# Predictions of a model fitted to DFT for real and hypothetical materials

Calculations on ZnGaSn (space group I4/mmm, tetragonal) with ML-r²SCAN yield a predicted band gap of 0.00 eV.
With ML-r2SCAN+U+rVV10, we obtain for Fe9Ti3Si16B2O50 (space group P-1) a shear modulus of 40.4 GPa.
With ML-r2SCAN+U, we obtain for KLaFeO3 (space group Cmcm) a hole mass of 5.9 m_e.
With ML-r2SCAN+rVV10, we obtain for a neutral selenium-site vacancy (VSe) in LiIn<sub>2</sub>Al<sub>2</sub>As<sub>3</sub>Se<sub>2</sub> (space group I-4m2, tetragonal) (Se-rich limit) a defect formation energy of 3.36 eV.
Calculations on Ba<sub>2</sub>HgSbMg<sub>5</sub> (space group Cmc2<sub>1</sub>, orthorhombic) with ML-r2SCAN+rVV10 yield a bulk modulus of 31.0 GPa.
With ML-HSE, we obtain for a tellurium atom occupying an antimony lattice site (TeSb) in Ca<sub>3</sub>Sb<sub>4</sub> (space group Fdd2, orthorhombic) (remark: further charges may be stable) a transition level above valence band (0/-1) of 0.52 eV.
Calculations on NiFeP<sub>4</sub>O<sub>12</sub> (space group C2, monoclinic) with ML-r²SCAN yield a bulk modulus of 83 GPa.
Calculations on ScAl<sub>4</sub>Fe<sub>4</sub>Co<sub>9</sub>Si<sub>2</sub> (space group P4/m, tetragonal) with ML-revTPSS yield an energy of formation of -0.45 eV/atom.
With ML-r²SCAN, we obtain for ScMg<sub>2</sub>Au (space group F-43m, cubic) an energy of formation of -0.43 eV/atom.
With ML-r2SCAN+rVV10, we obtain for amorphous Hf76Li12H12 oxide (remark: a learned potential made the glass) a density of 8.68 g/cm³.
Calculations on RaSr<sub>3</sub>GePbO<sub>10</sub> (space group C2/c, monoclinic) with ML-r2SCANh yield an electronic permittivity of 3.74.
With ML-r²SCAN, we obtain for Be<sub>10</sub>Zn<sub>6</sub>Ni<sub>9</sub> (space group I4/mmm, tetragonal) a plasma frequency of 4.76 eV.
With an ML model of a dielectric-dependent hybrid + spin-orbit coupling, we obtain for KTaO3/BiInO3 on Ba0.5Pb0.5Sn0.5Ti0.5O3(001) (remark: this method failed a lab check) an electron barrier from the first layer into the second of 0.59 eV.
With ML-r2SCAN+rVV10, we obtain for KCdScCl<sub>6</sub> (space group P-31c, trigonal) a mean electron mass of 10.3 m_e.
Calculations on the NbN(100)–1L SnS<sub>2</sub> interface with ML-r2SCAN+rVV10 yield a unrelaxed work of separation of 2.91 J/m².
Calculations on melt-quenched amorphous Te<sub>61</sub>Ge<sub>22</sub>Se<sub>17</sub> with ML-r2SCAN with HSE06's shift (remark: a learned potential made the glass; this method failed a lab check) yield a predicted Tauc gap of 0.74 eV.